Values estimated by a neural network for materials that may not exist (not simulated directly)

Q: What does ML-r2SCAN with HSE06 band edges give for magnesium on the copper site (Mg_Cu) in CuIn3As2Te2 (#115) (remark: further charges may be stable)?
A: The (+/0) thermodynamic transition level above the valence band edge is 0.6 eV.

Task: estimate the ML-DD-RSH-CAM result for an oxygen vacancy (V_O) in Bi5O2NS4 (#12) (remark: further charges may be stable).
Answer: (+/0) thermodynamic transition level above the valence band edge 1.3 eV

Task: estimate the ML-r2SCAN with HSE06 band edges result for palladium on the silicon site (Pd_Si) in SiS2 (silicon disulfide) (#14) (remark: further charges may be stable).
Answer: (+/0) thermodynamic transition level above the valence band edge 0.8 eV

Task: estimate the ML-r2SCAN+rVV10 with HSE06 band edges result for La on Hg's site in Hg3BeS4 (I-42m) (remark: further charges may be stable).
Answer: (+/0) thermodynamic transition level above the valence band edge 1.4 eV

Task: estimate the ML-DD-RSH-CAM result for antisite tellurium on the tin sublattice (Te_Sn) in Ag2SnTe2 (silver tin telluride) (#6) (remark: further charges may be stable).
Answer: (+/0) thermodynamic transition level above the valence band edge 0.1 eV

Task: estimate the ML-r2SCAN with HSE06 band edges result for Rh on Sn's site in Ca2TiSnC2O10 (P-1) (remark: further charges may be stable).
Answer: (+/0) thermodynamic transition level above the valence band edge 1.4 eV

Task: estimate the ML-HSE06 result for hydrogen at an interstitial site (H_i) in Ag2O (silver oxide) (#224) (remark: further charges may be stable).
Answer: (+/0) thermodynamic transition level above the valence band edge 1.0 eV

Q: What does ML-r2SCAN+rVV10 with HSE06 band edges give for interstitial H in MgIn2SnAs4 (I-42m) (remark: further charges may be stable)?
A: The (+/0) thermodynamic transition level above the valence band edge is 0.9 eV.

Task: estimate the ML-r2SCAN with HSE06 band edges result for a silicon vacancy (V_Si) in Sr2Si (distrontium silicide) (#62) (remark: further charges may be stable).
Answer: (+/0) thermodynamic transition level above the valence band edge 0.8 eV

Task: estimate the ML-HSE06 result for carbon on the nitrogen site (C_N) in Ca3GaN3 (calcium gallium nitride) (#176) (remark: further charges may be stable).
Answer: (+/0) thermodynamic transition level above the valence band edge 0.5 eV

Task: estimate the ML-r2SCAN with HSE06 band edges result for an arsenic vacancy (V_As) in Zr2RhIrAs2 (zirconium rhodium iridium arsenide) (#6) (remark: further charges may be stable).
Answer: (+/0) thermodynamic transition level above the valence band edge 0.6 eV

Q: What does ML-r2SCAN with HSE06 band edges give for a radium interstitial (Ra_i) in Ra2In2O5 (radium indium oxide) (#46) (remark: further charges may be stable)?
A: The (+/0) thermodynamic transition level above the valence band edge is 2.0 eV.

Q: What does ML-r2SCAN with HSE06 band edges give for B on O's site in SrHo2CuO5 (Pnma) (remark: further charges may be stable; 4f levels left out)?
A: The (+/0) thermodynamic transition level above the valence band edge is 2.2 eV.

Task: estimate the ML-HSE06 result for a silicon vacancy (V_Si) in Cd2GeSiP4 (#4) (remark: further charges may be stable).
Answer: (+/0) thermodynamic transition level above the valence band edge 0.4 eV

Q: What does ML-HSE06 give for lithium at an interstitial site (Li_i) in SrTeSe2 (#6) (remark: further charges may be stable)?
A: The (+/0) thermodynamic transition level above the valence band edge is 1.0 eV.

Task: estimate the ML-r2SCAN+rVV10 with HSE06 band edges result for a selenium vacancy (V_Se) in CdGa2Se4 (cadmium gallium selenide) (#166) (remark: further charges may be stable).
Answer: (+/0) thermodynamic transition level above the valence band edge 0.6 eV

Task: estimate the ML-HSE06 result for a hafnium interstitial (Hf_i) in HfPdO4 (hafnium palladium oxide) (#4) (remark: further charges may be stable).
Answer: (+/0) thermodynamic transition level above the valence band edge 1.7 eV

Task: estimate the ML-HSE06 result for zirconium on the oxygen site (Zr_O) in MgAlON (#29) (remark: further charges may be stable).
Answer: (+/0) thermodynamic transition level above the valence band edge 2.8 eV

Task: estimate the ML-PBE0 result for titanium on the aluminum site (Ti_Al) in AlN (aluminum nitride) (#186) (remark: further charges may be stable).
Answer: (+/0) thermodynamic transition level above the valence band edge 3.8 eV

Task: estimate the ML-HSE06 result for hydrogen at an interstitial site (H_i) in Ta4Ir5Sb5 (tantalum iridium antimonide) (#82) (remark: further charges may be stable).
Answer: (+/0) thermodynamic transition level above the valence band edge 1.3 eV

Task: estimate the ML-r2SCAN with HSE06 band edges result for magnesium on the copper site (Mg_Cu) in Cu2CdSiSeS3 (#8) (remark: further charges may be stable).
Answer: (+/0) thermodynamic transition level above the valence band edge 2.1 eV

Task: estimate the ML-HSE06 result for a barium interstitial (Ba_i) in BaAg2RuF8 (barium silver ruthenium fluoride) (#10) (remark: further charges may be stable).
Answer: (+/0) thermodynamic transition level above the valence band edge 2.0 eV

Task: estimate the ML-HSE06 result for In vacancy in AgZn2InTe4 (I-42m) (remark: further charges may be stable).
Answer: (+/0) thermodynamic transition level above the valence band edge 0.3 eV

Q: What does ML-r2SCAN with HSE06 band edges give for nitrogen on the oxygen site (N_O) in BaSr2MgSi2O8 (#164) (remark: further charges may be stable)?
A: The (+/0) thermodynamic transition level above the valence band edge is 1.3 eV.